Estimated by a model fitted to DFT

Compound	Symmetry	Case	Functional	Remark	Result
2H-tungsten diselenide	-	fluorine–fluorine defect pair (F_{Se}–F_{Se})	ML-predicted HSE06	-	Eb (positive means attraction) for neutral defects 0.97 eV
zinc-blende cadmium telluride	-	hafnium–sodium defect pair (Hf_{Cd}–Na_{Cd})	ML-estimated HSE06	-	Eb (positive means attraction) for Fermi level at the valence band maximum 0.59 eV
orthorhombic disilicon dinitride oxide	No. 36	sulfur–strontium defect pair (S_{O}–Sr_{Si})	surrogate HSE06	-	Eb (positive means attraction) for S_{O}^{0} + Sr_{Si}^{-2} → (S_{O}-Sr_{Si})^{-2} 0.62 eV
ferroelectric orthorhombic hafnium oxide	-	phosphorus–chromium defect pair (P_{Hf}–Cr_{i})	ML-estimated HSE06	shallow levels aren't counted	triple donor level (+3/+2) above Ev 2.96 eV
BN	F-43m	I on N's site next to Y on B's site	ML-predicted HSE06	shallow levels aren't counted	double donor level (+2/+1) above Ev 4.66 eV
zinc-blende gallium arsenide	-	nitrogen–rhenium defect pair (N_{As}–Re_{Ga})	estimated HSE06	-	Eb (positive means attraction) for Fermi level at the valence band maximum -0.05 eV
monoclinic zirconia	-	zirconium-vacancy-assisted migration of zirconium-site iron, q=0	estimated r2SCAN	-	migration barrier 3.35 eV
rhombohedral yttrium oxyfluoride	-	diffusion of interstitial nitrogen, q=+1	ML-predicted HSE06	-	migration barrier 1.62 eV
ordered ferroelectric Hf0.5Zr0.5O2	-	diffusion of interstitial sulfur, q=0	surrogate HSE06	-	migration barrier 0.91 eV
cubic indium oxide	-	phosphorus–scandium defect pair (P_{In}–Sc_{In})	surrogate HSE06	-	Eb (positive means attraction) for neutral defects 0.25 eV
α-gallium nitride	-	oxygen–gallium defect pair (O_{N}–Ga_{i})	estimated HSE06	-	Eb (positive means attraction) for Fermi level at the valence band maximum -1.9 eV
α-alumina	No. 167	silver–tin defect pair (Ag_{Al}–Sn_{Al})	ML-estimated HSE06	-	Eb (positive means attraction) for Fermi level in the middle of the gap 1.11 eV